Estimates for ideal, clean interfaces

ML-r2SCAN+rVV10 gives rhombohedral Ti8C5(0001) with a cubic DyH2(111) overlayer an ideal work of separation (W_sep) of 2.85 J/m2. ML-r2SCAN+rVV10 gives P6/mmm YB2(11-20) on Fd-3m PrPt2(110) an ideal work of separation (W_sep) of 3.4 J/m2. ML-r2SCAN+rVV10 gives P4/mbm YB4(100) on I41/amd Sn(110) an ideal work of separation (W_sep) of 2.14 J/m2. ML-r2SCAN+rVV10 gives rhombohedral NaN3(01-12) with a triclinic HfZrO4(001) [baddeleyite (001)] overlayer an ideal work of separation (W_sep) of 0.77 J/m2.